Estimates, from a fitted model

Columns: ML-estimated highest phonon frequency [cm⁻¹]; ML-estimated thermal conductivity [W m⁻¹ K⁻¹]; ML-estimated linear thermal expansion coefficient [10⁻⁶ K⁻¹]; ML-estimated compression modulus [GPa]
Sc$_{4}$N$_{2}$Te$_{2}$O (C2/m, No. 12): 660, 3.83, 10.4, 83
Pr3In5O12: 650, 5.1, 9.0, 155
LiZn$_{2}$AsO$_{5}$ (P$\bar{1}$, No. 2): 970, 3.64, 9.2, 89
CuTe$_{4}$Ir (Pmn2$_{1}$, No. 31): 200, 6.1, 11.7, 55
Tl4Ge5S12: 430, 0.99, 15.1, 20.8
LiMnB$_{2}$: 920, 13.2, 13.5, 105
P21/c WSe2O9: 1100, 2.92, 22.1, 26.0
Cs2KMnN6O6: 1700, 1.03, 27.5, 26.3